Rough figures, taken from calculations and perturbed at random

{"compound": "4H-SiC", "space_group": "P63mc", "system": "F on C's site next to interstitial O", "method": "approximate HSE06", "binding energy (positive if they attract) (between neutral defects) [eV]": 5.25}